Source of all values: a machine-learned model estimating the named method's output, not calculations or measurements. Some random noise has been added.

The ML-estimated r2SCAN+rVV10 value of the relaxed work of separation (impurity left on the energetically preferred surface) for the interface between palladium (111) and S-terminated Ti2SC (0001) containing Mn at a dose of 3.2e14 cm^-2 (remark: this method has passed no lab check, and failed one on pairs that react) is 2.5 J m⁻².
In this work, the work of separation for the potassium (110)/TaN-terminated tungsten carbide-type tantalum nitride (10-11) junction incorporating Mg at 0.67 monolayer coverage (remark: not checked against measurements) at the ML-estimated DFT (r2SCAN) level is 0.5 J m⁻².
We report the ML-estimated r2SCAN+rVV10 relaxed interfacial work of separation for the tungsten (110)/iridium oxide (100) interface with an amount of N equivalent to 0.92 ML (remark: this method has passed no lab check, and failed one on pairs that react) as about 3.23 J m⁻².
Question: For the magnesium (0001)/V-terminated trivanadium silicide (001) junction incorporating O at 0.92 monolayer coverage (remark: not checked against measurements), what is the relaxed separation work in ML-estimated DFT (r2SCAN)? Answer: about 1.3 J m⁻².
For the impurity-modified work of separation for copper (111) deposited over 7.2e14 atoms/cm² of C on lithium fluoride (110) (remark: this method failed a lab check: a work of adhesion's change between two substrates), the ML-estimated r2SCAN+rVV10 value is 0.4 J m⁻².
For nickel monoaluminide (110) on hafnium nitride (001) with 2.2 atoms of N per square nanometre between them (remark: not checked against measurements), ML-estimated DFT (r2SCAN) gives the relaxed separation work as 1.8 J m⁻².
